ML estimates for real and hypothetical materials (not first-principles results):

Sr2GaAmO6 (C2/m) / ML-r²SCAN+U / longitudinal acoustic velocity: 5.53 km/s
rhombohedral Ca₆BaP₄O₁₇ (R-3m, no. 166) / ML-r²SCAN / longitudinal acoustic velocity: 6.94 km/s